Properties predicted by machine learning for known or invented materials (not simulated directly):

| Crystal | Space group | Case | Theory | ΔH_sol (elemental solute reference) [eV] |
|---|---|---|---|---|
| Mn | P4132, No. 213 | dilute Ga solute | ML-r²SCAN | -0.6 |